Compound & Space group & System & Functional & Remark & Result \\
\hline
FeTlAl2O6 & C2/c & - & ML-HSE & - & ε∞ 4.0 \\
Re2Y5O12 & C2/m & Re self-interstitial & ML-HSE & further charges may be stable & transition level ε(+1/0) measured from the VBM 0.9 eV \\
InRhGa3(021) slab & Cmcm & - & ML-r²SCAN & - & surface energy σ 0.9 J m⁻² \\
CaTeO4 (calcium tellurate) & I4_1/a & vacancy-mediated Ca self-diffusion, ion charge: 2, path: the easiest & ML-HSE06 on a learned potential's paths & - & migration energy ΔEm 1.9 eV \\
C12H11CuIN3Al2 & P-1 & - & ML-r²SCAN+rVV10 & - & shear modulus μ 5 GPa \\
SrZn3C4O12 & R32 & T/K = 300 & ML-r²SCAN & - & lattice thermal conductivity κl in the absence of isotopic disorder 1.8 W/m-K \\
Re4Mo7As4Ir2W2 & R-3m & - & ML-r²SCAN & - & formation enthalpy -0.1 eV atom⁻¹ \\
Zn0.5625Cd0.25Mg0.1875Te/In0.1875Al0.8125As0.25Sb0.75 on Si0.15625Ge0.84375(001) & - & - & ML-HSE06 with spin–orbit coupling & this method failed a lab check & band offset VBM(Zn0.5625Cd0.25Mg0.1875Te) − VBM(In0.1875Al0.8125As0.25Sb0.75) -0.4 eV \\